A fitted model's guesses (not calculations)

ML-r2SCAN and r2SCAN+rVV10 predicts that P1 S3 Sr1 [P4_2/nmc, No. 137] has an ion-clamped dielectric constant of 4.6.
ML-r2SCAN gives Al2 Ba1 S6 Si1 [P1, No. 1] an ion-clamped dielectric constant of 4.7.
ML-r2SCAN gives Ca3TiO5 [Cc] an ion-clamped dielectric constant of 3.9.
ML-r2SCAN gives C10H6O6 [C2/c, No. 15] a high-frequency dielectric constant ε∞ (r2SCAN) of 3.1.
ML-r2SCAN gives O2 Pd1 [Pnnm, No. 58] an ion-clamped dielectric constant of 20.
ML-r2SCAN gives In1 Se6 Y3 [R3, No. 146] a high-frequency dielectric constant ε∞ (r2SCAN) of 7.5.
ML-PBE0 gives Be3 F21 Lu1 Pb3 [Cmc2_1, No. 36] an ion-clamped dielectric constant of 2.2.
ML-r2SCAN gives Li1 Np2 Rb3 Se6 [C2/m, No. 12] an ion-clamped dielectric constant of 5.3.
ML-r2SCAN and r2SCAN+rVV10 gives N4F6O7Sr [P21] an ion-clamped dielectric constant of 2.2.
ML-HSE06 gives Dy3 F1 Hf3 O10 [P2_1, No. 4] an ion-clamped dielectric constant of 3.8.
ML-HSE06 gives LiInW3O8 [P3m1] an ion-clamped dielectric constant of 5.6.
ML-HSE06, on the structure from r2SCAN+U predicts that K1 O6 Rh2 V1 [Cmc2_1, No. 36] has an electronic contribution to the relative permittivity at the HSE06 level of 5.1.